Surrogate-model predictions

ThRh3(111) (Pm-3m)/RbAgO(101) (I4/mmm) interface by ML-estimated r²SCAN+rVV10 (remark: this method failed a lab check: work of separation) -> work of separation 1.54 J m⁻²
Fd-3m LiZn(100) on Fm-3m ZrO2(111) by ML-estimated r²SCAN+rVV10 (remark: this method failed a lab check: work of separation) -> work of separation 0.95 J m⁻²
NiSi(011) (Pnma)/HoTl(100) (Pm-3m) interface by ML-estimated r²SCAN+rVV10 -> work of separation 3.46 J m⁻²
Y2BiO2(103) (I4/mmm)/Ta2Si(101) (I4/mcm) interface by ML-estimated r²SCAN+rVV10 -> work of separation 1.95 J m⁻²
P4/nmm Ba2OTe(001) on P2/c ScTaO4(010) by ML-estimated r²SCAN+rVV10 -> work of separation 0.96 J m⁻²
Mo2N(001) (I41/amd)/Cu(110) (Fm-3m) interface by ML-estimated r²SCAN+rVV10 -> work of separation 2.92 J m⁻²
P63/mmc Zn(0001) on R-3m Pt3Te4(0001) by ML-estimated r²SCAN+rVV10 -> work of separation 0.69 J m⁻²
Pm-3m TiRu(110) on Pmmn Cu3Sn(021) by ML-estimated r²SCAN+rVV10 -> work of separation 3.25 J m⁻²